* two-layer TiFeP₃ slab: ML-r2SCAN+rVV10 (remark: this method failed a lab check) work of separation W_sep 0.457 J/m²
* bilayer Nb2CuS4: ML-r2SCAN+rVV10 (remark: this method failed a lab check) work of separation W_sep 0.404 J/m²
* two-layer HfNI (bulk space group 59): ML-r2SCAN+rVV10 (remark: this method failed a lab check) work of separation W_sep 0.277 J/m²
* two-layer Nb₂Te₃ slab: ML-r2SCAN+rVV10 (remark: this method failed a lab check) work of separation W_sep 0.369 J/m²
* two-layer Ta₂Pd₃Te₅ slab: ML-r2SCAN+rVV10 (remark: this method failed a lab check) work of separation W_sep 0.355 J/m²
* two-layer SrBi₂S₄ slab: ML-r2SCAN+rVV10 (remark: this method failed a lab check) work of separation W_sep 0.305 J/m²
* two-layer InTe₂Cl slab: ML-r2SCAN+rVV10 (remark: this method failed a lab check) work of separation W_sep 0.286 J/m²
* bilayer GaNiSe: ML-r2SCAN+rVV10 (remark: this method failed a lab check) work of separation W_sep 0.373 J/m²
* bilayer TiTeSe4: ML-r2SCAN+rVV10 (remark: this method failed a lab check) work of separation W_sep 0.293 J/m²
* two-layer AsSO₄(OH) slab: ML-r2SCAN+rVV10 (remark: this method failed a lab check) work of separation W_sep 0.263 J/m²
* bilayer NbFeTe4: ML-r2SCAN+rVV10 (remark: this method failed a lab check) work of separation W_sep 0.365 J/m²
* two-layer LiTi₂O₄(OH) slab: ML-r2SCAN+rVV10 (remark: this method failed a lab check) work of separation W_sep 0.483 J/m²